Estimates, from a fitted model

For each compound: ML-estimated thermal conductivity k [W/(m K)]; ML-estimated Debye temperature [K]
cobalt monochloride 3.9, 216
NbPtLi2 (Fm-3m, #225) 35, 280
Sr1.5SnNi0.5S4 0.8, 255
AgAl2 100, 317
In3Na3Se10Zr2 0.8, 172
AgScSe2 (Pnma, #62) 1.0, 217
Tl4V5CdFO15 1.0, 249
Sm2SiGeO7 1.9, 454